Rough figures, taken from calculations and perturbed at random.

For the V_Hf-F_O complex in zircon-type HfO₄Si, the minimum energy found with respect to the nearest pair for charge -3 and defect–defect distance 4.89 Å at the approximate r2SCAN level of theory is 1.2 eV.
The entry for crystalline Mo3Os on amorphous HfO2 with 4.5 O/nm² between them (remark: a learned potential made the glass) records the approximate r2SCAN ideal work of separation with unrelaxed surfaces as about 2.77 J/m^2.
The short answer is that the approximate r2SCAN ideal work of separation with unrelaxed surfaces for AlCr on amorphous HfSiO4 (remark: a learned potential made the glass) is about 0.98 J/m^2.
Result for Na migration by the interstitial mechanism in InGaZnO4 (P2/m, ordered crystalline, charge +1), approximate r2SCAN level, upper limit of the migration energy within the (0 0 1) plane: 1.38 eV.
The conduction band offset ΔEc (positive if lower in the bottom layer) for a BiBrTe/MoSi₂N₄ heterobilayer, according to approximate r²SCAN+rVV10 with HSE06 band edges, is -0.76 eV.
